Crystal, Theory, Remark, Valence offset (film less substrate) [eV]
"tetragonal SrHCl(001)/cubic GaAs(110) heterointerface, coincidence cell 2", ML-r²SCAN+rVV10 with HSE06 band edges, -, -1.79
"Fm-3m Na2Se(111) on P42/mnm SnO2(110), fit 2", ML-r²SCAN+rVV10 with HSE06 band edges, -, 2.58
α-CaF2(111)/tetragonal InGaP2(100) [zincblende (110)] heterointerface, ML-r²SCAN+rVV10 with HSE06 band edges, -, -5.31
"cubic NaBr(110)/trigonal SiO2(01-11) heterointerface, coincidence cell 2", ML-r²SCAN+rVV10 with HSE06 band edges, -, 2.22
rhombohedral Bi2GeTe4(0001)/hexagonal MoS2(0001) heterointerface, ML-r²SCAN+rVV10 with HSE06 band edges, -, 0.48
"cubic K2SiF6(111)/tetragonal PdS(110) heterointerface, coincidence cell 2", ML-r²SCAN+rVV10 with HSE06 band edges, -, -3.59
monoclinic YTaO4(001)/TiO2(110) [P42/mnm] heterointerface, ML-r²SCAN+rVV10 with HSE06 band edges, -, -0.80
C2/c Nb2O5(001) on P63/mmc Sc2O2S(0001), ML-r²SCAN+rVV10 with HSE06 band edges, -, -1.95
"orthorhombic perovskite NaMgF3(001)/cubic perovskite SrMnO3(110) heterointerface, coincidence cell 2", ML-r²SCAN+rVV10 with HSE06 band edges, -, -3.28
"trigonal SrMg2As2(0001)/tetragonal SnO2(110) heterointerface, coincidence cell 2", ML-r²SCAN+rVV10 with HSE06 band edges, -, 3.06
"F-43m InP(110) on P-3m1 SrMg2As2(0001), fit 2", ML-r²SCAN+rVV10 with HSE06 band edges, -, -0.17
"trigonal MgI2(0001)/monoclinic HfSe3(001) heterointerface, coincidence cell 2", ML-r²SCAN+rVV10 with HSE06 band edges, -, -1.05
monoclinic Ga2O3(100)/rhombohedral LiRhO2(10-14) heterointerface, ML-r²SCAN+rVV10 with HSE06 band edges, -, -2.07
tetragonal LaCuOSe(100)/rhombohedral Sb2Te3(0001) heterointerface, ML-r²SCAN+rVV10 with HSE06 band edges, -, 0.06
"cubic GeTe(111)/orthorhombic Rh2O3(100) heterointerface, coincidence cell 2", ML-r²SCAN+rVV10 with HSE06 band edges, -, 1.33
I41/amd CaCrO4(100) on F-43m GaAs(100), ML-r²SCAN+rVV10 with HSE06 band edges, -, -3.54
cubic BaF2(111)/cuprite Cu2O(111) heterointerface, ML-r²SCAN+rVV10 with HSE06 band edges, -, -4.54
I41/a BaAu2O4(112) on Cmc21 Bi2SiO5(100), ML-r²SCAN+rVV10 with HSE06 band edges, -, 0.56
Fm-3m SrF2(110) on R3m MoS2(0001), ML-r²SCAN+rVV10 with HSE06 band edges, -, -3.06
monoclinic NdSe2(100)/monoclinic TiS3(001) heterointerface, ML-r²SCAN+rVV10 with HSE06 band edges, 4f levels left out, 0.41
orthorhombic LaScO3(100)/cuprite Cu2O(110) heterointerface, ML-r²SCAN+rVV10 with HSE06 band edges, -, -2.23
rhombohedral RbLaO2(10-14)/anosovite-type Ta3N5(001) heterointerface, ML-r²SCAN+rVV10 with HSE06 band edges, -, -1.72
hexagonal CuI(11-20)/orthorhombic Bi2S3(100) heterointerface, ML-r²SCAN+rVV10 with HSE06 band edges, -, 1.22
trigonal HfS2(0001)/cubic InP(110) heterointerface, ML-r²SCAN+rVV10 with HSE06 band edges, -, -1.13